Machine-learning estimates, not calculations

formula  case  theory  remark  result
4H-SiC  Sc occupying one Si site paired with the N interstitial at nearest-neighbour distance  estimated HSE06  shallow levels aren't counted  ε(+1/0) referenced to the valence band edge 0.62 eV
monoclinic HfO2  Be_Hf substitution beside substitutional As on the Hf sublattice  ML-estimated HSE06  shallow levels aren't counted  -3/-5 ionization level above the VBM 5.22 eV